Machine-learning estimates, not calculations

Crystal  Case  Method  Remark  Result
wurtzite ZnO  As on O's site next to Mo on Zn's site  ML-predicted HSE06  shallow levels aren't counted  transition level above valence band (+3/+2) 0.11 eV
zinc-blende BN  interstitial Be next to one P atom in place of a host B atom  ML-predicted HSE06  -  binding energy when E_F lies at mid-gap -1.01 eV